Surrogate-model predictions

Ba(110) on In2O3(11−20) (corundum structure); ML-predicted r²SCAN+rVV10 (remark: this method failed a lab check: a work of adhesion's change between two substrates); interfacial cleavage energy: 2.31 J/m^2
cubic V$_3$Si(100)/cubic LaNi$_2$(100); ML-predicted r²SCAN+rVV10; work of separation (WoS): 3.54 J/m^2
Cmcm SrSn(111) on I41md NbP(001); ML-predicted r²SCAN+rVV10; work of separation (WoS): 2.59 J/m^2
rhombohedral Ba$_2$PCl(10-14)/trirutile MgSb$_2$O$_6$(001); ML-predicted r²SCAN+rVV10; work of separation (WoS): 2.12 J/m^2